# Predictions of a model fitted to DFT for materials that may not exist

[ML-r²SCAN] Co3GeSc2 (P63/mmc, no. 194): rms electron group velocity at EF = 2.53 ×10⁵ m/s
[ML-r²SCAN] C6MoZr5 (C2/m, no. 12): rms electron group velocity at EF = 4.82 ×10⁵ m/s
[ML-r²SCAN] CaN8Ti7 (Fm-3m, no. 225): rms electron group velocity at EF = 5.25 ×10⁵ m/s
[ML-r²SCAN] Sr6La9Ga5Cu15 (Cm): rms electron group velocity at EF = 2.28 ×10⁵ m/s
[ML-r²SCAN] ordered Ba0.25Sr0.25Ca0.5Ag (R-3m, no. 166): rms electron group velocity at EF = 5.04 ×10⁵ m/s
[ML-r²SCAN] Ag4Ca5Ru (P3m1, no. 156): rms electron group velocity at EF = 4.74 ×10⁵ m/s
[ML-r²SCAN+rVV10] Tl2UZr2Se6 (C2/m): rms electron group velocity at EF = 2.41 ×10⁵ m/s
[ML-r²SCAN] SnTi14Zn (P4/mmm, no. 123): rms electron group velocity at EF = 1.70 ×10⁵ m/s